* Ba₃Mn₂TaO₉ (P2₁/c): ML-r²SCAN+U electron effective mass 1.56 m_0
* Sc8InPC3S3 (P4mm): ML-r²SCAN formation energy from the elements -1.40 eV atom⁻¹
* amorphous Ta49Zr29W22: ML-r²SCAN (remark: a learned potential made the glass) density (d) 13.36 g/cm3
* Li₅Au₂I₂N₃Cl₃O₁₀ (P1̄): ML-r²SCAN formation energy from the elements -0.77 eV atom⁻¹